Machine-learning estimates, not calculations

monoclinic ZrO2 (space group P21/c), Al on Zr's site next to Zn on Zr's site | ML-predicted hybrid DFT (HSE06) (remark: shallow levels aren't counted) | transition level (3−/−) below Ec: 3.42 eV
alpha-Al2O3, W_Al–Li_Al center | ML-predicted hybrid DFT (HSE06) | binding energy of the complex for EF = Ev + Eg/2 (> 0 is attractive): 1.36 eV
o-HfO2 (space group Pca21), Ni_i–Y_Hf center | ML-predicted hybrid DFT (HSE06) (remark: shallow levels aren't counted) | donor level (0/+) above Ev: 2.55 eV
Si-I, Na_i–Li_i center | ML-hybrid DFT (HSE06) | binding energy of the complex for neutral defects (> 0 is attractive): 0 eV
4H-SiC (space group P63mc), B on Si's site next to Mg on Si's site | ML-estimated hybrid DFT (HSE06) (remark: shallow levels aren't counted) | donor level (0/+) above Ev: 0.13 eV
monoclinic HfZrO4 (space group Pc), Li_i–Al_Hf center, an ordered alloy | estimated hybrid DFT (HSE06) | binding energy of the complex for (Al_Hf-Li_i) (q = 0) from Al_Hf (q = -1) + Li_i (q = +1) (> 0 is attractive): 0.9 eV